Estimated by a model fitted to DFT

## Sc(0001) on Si-ended W5Si3(110) (W5Si3 structure)
ML-predicted r2SCAN+rVV10 results
remark: this method has passed no lab check, and failed one on pairs that react
work of separation (WoS): 3.55 J m-2

## cubic MgAu(100)/orthorhombic Nb3B4(001) stack
ML-predicted r2SCAN+rVV10 results
work of interfacial separation: 3.63 J m-2

## CuZn(110)/Al-terminated Ta2AlC(0001) (211 MAX type)
ML-predicted r2SCAN+rVV10 results
remark: this method has passed no lab check, and failed one on pairs that react
work of separation (WoS): 2.82 J m-2

## hexagonal YGa2(10-11)/orthorhombic Co2Si(101) stack
ML-predicted r2SCAN+rVV10 results
work of interfacial separation: 3.41 J m-2

## Fm-3m Au(100) on Pm-3m NdZn(110)
ML-predicted r2SCAN+rVV10 results
work of interfacial separation: 2.91 J m-2

## hexagonal TiB2(10-11)/tetragonal GeO2(110) stack
ML-predicted r2SCAN+rVV10 results
remark: this method failed a lab check: work of separation
work of interfacial separation: 1.7 J m-2

## perovskite NdRhO3(001)/rhombohedral KHoS2(10-14) stack
ML-predicted r2SCAN+rVV10 results
work of interfacial separation: 1.08 J m-2

## Ba(110)/NiGe(210) (MnP type)
ML-predicted r2SCAN+rVV10 results
remark: this method has passed no lab check, and failed one on pairs that react
work of separation (WoS): 2.15 J m-2

## orthorhombic PtF4(100)/cubic SrMnO3(111) stack
ML-predicted r2SCAN+rVV10 results
work of interfacial separation: 2.36 J m-2

## cubic BaMoO3(111)/rhombohedral Sb(0001) stack
ML-predicted r2SCAN+rVV10 results
work of interfacial separation: 1.33 J m-2

## α-Ta(110)/cubic CuBr(111)A stack
ML-predicted r2SCAN+rVV10 results
remark: this method failed a lab check: work of separation
work of interfacial separation: 2.05 J m-2

## Pna21 ZnSiN2(100) on P-3m1 BaMg2Sb2(10-11)
ML-predicted r2SCAN+rVV10 results
work of interfacial separation: 1.31 J m-2

## rhombohedral SrSn2As2(0001)/trigonal Er2O2Se(01-11) stack
ML-predicted r2SCAN+rVV10 results
remark: this method failed a lab check: work of separation
work of interfacial separation: 0.35 J m-2

## hexagonal LaCu2(0001)/TaN(11-20) (P-6m2) stack
ML-predicted r2SCAN+rVV10 results
work of interfacial separation: 2.99 J m-2

## Fm-3m Ca(111) on I4/mcm CsN3(100)
ML-predicted r2SCAN+rVV10 results
remark: this method failed a lab check: work of separation
work of interfacial separation: 0.63 J m-2

## Fm-3m ZrN(100) on C2/m Y2Si2O7(110)
ML-predicted r2SCAN+rVV10 results
remark: this method failed a lab check: work of separation
work of interfacial separation: 1.28 J m-2

## orthorhombic CoB(110)/orthorhombic SrZrO3(010) stack
ML-predicted r2SCAN+rVV10 results
remark: this method failed a lab check: work of separation
work of interfacial separation: 2.34 J m-2

## Pt3Sn(111)/TiSi2(010) (C54 structure)
ML-predicted r2SCAN+rVV10 results
remark: this method has passed no lab check, and failed one on pairs that react
work of separation (WoS): 3.57 J m-2

## P-62m TaN(11-20) on I4/mmm In(001)
ML-predicted r2SCAN+rVV10 results
work of interfacial separation: 1.15 J m-2

## AlB2-type ThNi2(10-10)/D03 LaMg3(110) stack
ML-predicted r2SCAN+rVV10 results
work of interfacial separation: 3.14 J m-2

## Fm-3m ScS(100) on P63/mcm Zr5Si3(10-10)
ML-predicted r2SCAN+rVV10 results
work of interfacial separation: 1.93 J m-2

## Fd-3m HfW2(110) on F-43m ZrCoBi(110)
ML-predicted r2SCAN+rVV10 results
remark: this method failed a lab check: work of separation
work of interfacial separation: 3.75 J m-2

## R-3m Bi4Se3(0001) on I4/mmm Ba4As2O(110)
ML-predicted r2SCAN+rVV10 results
remark: this method failed a lab check: work of separation
work of interfacial separation: 0.47 J m-2

## orthorhombic Co2Si(100)/monoclinic Hf2Te(100) stack
ML-predicted r2SCAN+rVV10 results
work of interfacial separation: 3.26 J m-2

## bcc K(110)/1T-PtTe2(0001) stack
ML-predicted r2SCAN+rVV10 results
work of interfacial separation: 0.87 J m-2

## cubic YMg(110)/monoclinic PbTi3O7(100) stack
ML-predicted r2SCAN+rVV10 results
remark: this method failed a lab check: work of separation
work of interfacial separation: 2.99 J m-2

## Cmcm ScGe2(010) on Pnma CoB(110)
ML-predicted r2SCAN+rVV10 results
work of interfacial separation: 3.46 J m-2

## hexagonal PdTe(0001)/tetragonal Li2CN2(100) stack
ML-predicted r2SCAN+rVV10 results
remark: this method failed a lab check: work of separation
work of interfacial separation: 0.39 J m-2

## trigonal CuScS2(11-20)/orthorhombic MgB7(011) stack
ML-predicted r2SCAN+rVV10 results
work of interfacial separation: 1.86 J m-2

## R3m CsGeI3(11-20) on R-3m TlBiS2(10-14)
ML-predicted r2SCAN+rVV10 results
work of interfacial separation: 0.23 J m-2

## hexagonal Ru(10-10)/trigonal Sc2C(01-11) stack
ML-predicted r2SCAN+rVV10 results
work of interfacial separation: 3.82 J m-2

## hexagonal C(0001)/vacancy-ordered double perovskite Cs2ZrCl6(111) stack
ML-predicted r2SCAN+rVV10 results
remark: this method failed a lab check: work of separation
work of interfacial separation: 0.26 J m-2